MgAlCu₂Pt₁₃ (space group Fm-3m); ML-DFT (r2SCAN); free-carrier plasma frequency: 5.44 eV
Zr₂Nb₇Ge₁₀B₆ (space group P6/mmm); ML-DFT (r2SCAN); free-carrier plasma frequency: 3.19 eV